Predictions of a model fitted to DFT for possibly hypothetical materials (not simulated directly)

We ran ML-r2SCAN meta-GGA on Cu/Ga site exchange in monoclinic Rb$_2$CuGaF$_7$ [C2/c] (charge: 0) and found that its formation energy of a pair of neighbouring anti-site defects is 0.49 eV.

We ran ML-r2SCAN meta-GGA on cubic Na$_9$Ca$_3$Pd$_2$O$_3$F$_{17}$ [Pm$\bar{3}$m] and found that its bulk elastic modulus is 61 GPa.

We ran ML-r2SCAN+rVV10 on SrTe(100) deposited on cubic La$_2$O$_3$(110) (remark: this method failed a lab check) and found that its work of interfacial separation is 0.61 J m⁻².

When B in the Al matrix (T = 900 K) is calculated with ML-r2SCAN meta-GGA, the free energy of solute segregation to grain boundaries is -0.75 eV.